According to ML-r2SCAN, K2IClF8 (space group Immm) has an electron band mass of 4.5 mₑ.

At the ML-r2SCAN level, VGaF4 (space group C2/c) shows an electron band mass of 12.6 mₑ.